| Crystal | Space group | System | Theory | E_surf [J m-2] |
|---|---|---|---|---|
| BeMo2As4(10-10) surface | P63/mmc, #194 | - | ML-r2SCAN | 0.94 |
| BaCaGe | Pnma | (001) surface | ML-r2SCAN | 0.60 |